Estimates for ideal, clean interfaces

Calculations on Cmcm ZrSi(111) on P63/mmc V2AlC(10-10) with surrogate r²SCAN+rVV10 yield an ideal work of separation of 2 J/m^2.

With surrogate r²SCAN+rVV10, we obtain for the cubic SrHg (111)/body-centered cubic Ta (100) interface an ideal work of separation of 2.1 J/m^2.

Calculations on the B2 ThTe (110)/ilmenite-type CaSnO3 (0001) interface with surrogate r²SCAN+rVV10 (remark: this method failed a lab check: work of separation) yield an ideal work of separation of 0.8 J/m^2.

With surrogate r²SCAN+rVV10, we obtain for the cubic ZrN (100)/tetragonal ZrS (001) interface an ideal work of separation of 1.2 J/m^2.

With surrogate r²SCAN+rVV10, we obtain for the orthorhombic PtO2 (010)/tetragonal YPO4 (100) interface an ideal work of separation of 0.4 J/m^2.

Calculations on P6/mmm YGa2(0001) on R-3m HgIn(01-12) with surrogate r²SCAN+rVV10 yield an ideal work of separation of 2.3 J/m^2.

Calculations on the orthorhombic Mo2C (101)/hexagonal K3Bi (0001) interface with surrogate r²SCAN+rVV10 (remark: this method failed a lab check: work of separation) yield an ideal work of separation of 1.1 J/m^2.

With surrogate r²SCAN+rVV10, we obtain for the orthorhombic Gd3NbO7 (010)/tetragonal Cu2ZnGeS4 (001) interface an ideal work of separation of 0.7 J/m^2.

Calculations on P3112 V6C5(0001) on P42/mnm MnF2(101) with surrogate r²SCAN+rVV10 (remark: this method failed a lab check: work of separation) yield an ideal work of separation of 1.7 J/m^2.

With surrogate r²SCAN+rVV10, we obtain for the cubic ThO2 (111)/orthorhombic Al4CO4 (110) interface an ideal work of separation of 1.3 J/m^2.

With surrogate r²SCAN+rVV10, we obtain for the rhombohedral Ca2PI (0001)/cubic GaSb (110) interface an ideal work of separation of 0.2 J/m^2.

Calculations on the cubic CoSi2 (111)/hexagonal Zr5Si3 (10-11) interface with surrogate r²SCAN+rVV10 yield an ideal work of separation of 3.3 J/m^2.

With surrogate r²SCAN+rVV10, we obtain for P-6m2 MoC(11-20) on Pnma PdGe(011) an ideal work of separation of 2.5 J/m^2.

Calculations on Pm-3n V3Sb(111) on Im-3m Fe(111) with surrogate r²SCAN+rVV10 yield an ideal work of separation of 5.4 J/m^2.

Calculations on the SnSe (010) [Cmcm]/cubic Si (100) interface with surrogate r²SCAN+rVV10 yield an ideal work of separation of 1 J/m^2.

With surrogate r²SCAN+rVV10, we obtain for P6/mmm AlB2(0001) on P-3m1 TiSe2(0001) an ideal work of separation of 0.8 J/m^2.

With surrogate r²SCAN+rVV10, we obtain for the cubic Ir (111)/orthorhombic ZrTe5 (010) interface an ideal work of separation of 1.2 J/m^2.

Calculations on the orthorhombic BaZnOS (010)/monoclinic ZrSe3 (001) interface with surrogate r²SCAN+rVV10 yield an ideal work of separation of 0.3 J/m^2.

With surrogate r²SCAN+rVV10, we obtain for Pm-3m ScPd3(111) on P6222 TaGe2(0001) an ideal work of separation of 3.5 J/m^2.

Calculations on P63/mmc Ti3Al(20-21) on Fm-3m Au(111) with surrogate r²SCAN+rVV10 yield an ideal work of separation of 3.8 J/m^2.

With surrogate r²SCAN+rVV10, we obtain for the cubic Si (110)/cubic CsPbCl3 (100) interface an ideal work of separation of 0.8 J/m^2.

Calculations on the cubic Ir (110)/tetragonal BaWO4 (112) interface with surrogate r²SCAN+rVV10 (remark: this method failed a lab check: work of separation) yield an ideal work of separation of 1.1 J/m^2.

With surrogate r²SCAN+rVV10, we obtain for the hexagonal NbAu2 (10-10)/rhombohedral perovskite LaCuO3 (11-20) interface an ideal work of separation of 4.8 J/m^2.

Calculations on Pm-3m SrMg(110) on Pm-3m YbPd(111) with surrogate r²SCAN+rVV10 yield an ideal work of separation of 2.1 J/m^2.

Calculations on the face-centered cubic Au (100)/pyrochlore Bi2Ru2O7 (100) interface with surrogate r²SCAN+rVV10 yield an ideal work of separation of 1.3 J/m^2.

With surrogate r²SCAN+rVV10, we obtain for the tetragonal ZrSiS (001)/cubic PdCu3 (110) interface an ideal work of separation of 1.7 J/m^2.

Calculations on the hexagonal NiSb (0001)/hexagonal AlB2 (0001) interface with surrogate r²SCAN+rVV10 yield an ideal work of separation of 3.5 J/m^2.

With surrogate r²SCAN+rVV10, we obtain for the tetragonal V3B2 (100)/cubic CsF (110) interface (remark: this method failed a lab check: work of separation) an ideal work of separation of 0.8 J/m^2.

With surrogate r²SCAN+rVV10, we obtain for the orthorhombic Ir2Si (001)/tetragonal La2O2Te (102) interface (remark: this method failed a lab check: work of separation) an ideal work of separation of 1.4 J/m^2.

With surrogate r²SCAN+rVV10, we obtain for the tetragonal CrO2 (100)/tetragonal MoSi2 (001) interface an ideal work of separation of 2.8 J/m^2.

With surrogate r²SCAN+rVV10, we obtain for I4/mmm TiH2(112) on Fm-3m HfN(100) an ideal work of separation of 1.9 J/m^2.

With surrogate r²SCAN+rVV10, we obtain for the hexagonal Hf (0001)/orthorhombic K2SO4 (001) interface (remark: this method failed a lab check: work of separation) an ideal work of separation of 0.7 J/m^2.